Surrogate-model predictions for known or invented materials (not calculations):

We ran ML-r²SCAN+rVV10 on Sb<sub>8</sub>Se<sub>9</sub> in R-3m and found that its Fermi-level density of states is 0.026 per eV per atom.
When Ag<sub>6</sub>Pd<sub>4</sub>Rh<sub>6</sub>S<sub>5</sub> (silver palladium rhodium sulfide) in Fmm2 is calculated with ML-r2SCAN meta-GGA, the Fermi-level density of states is 0.47 per eV per atom.
When Sr<sub>2</sub>CaSiGe<sub>2</sub>Te<sub>9</sub> in P4/mmm is calculated with ML-r2SCAN meta-GGA, the Fermi-level density of states is 0.16 per eV per atom.
When Y<sub>8</sub>Si (yttrium silicide) in C2/m is calculated with ML-GGA-PBEsol, the Fermi-level density of states is 1.2 per eV per atom.
We ran ML-r2SCAN meta-GGA on intermetallic RhPd<sub>3</sub>ZnCu<sub>3</sub> in R-3m and found that its Fermi-level density of states is 0.6 per eV per atom.
When intermetallic AmIr<sub>2</sub>Pt<sub>3</sub> in P6/mmm is calculated with ML-r2SCAN meta-GGA, the Fermi-level density of states is 1.1 per eV per atom.
We ran ML-r2SCAN meta-GGA on intermetallic Dy<sub>2</sub>Cu<sub>3</sub>TiAl<sub>4</sub> in P-4m2 and found that its Fermi-level density of states is 0.52 per eV per atom.
When Sc2TiNa2N5 in R3m is calculated with ML-r2SCAN meta-GGA, the Fermi-level density of states is 0.34 per eV per atom.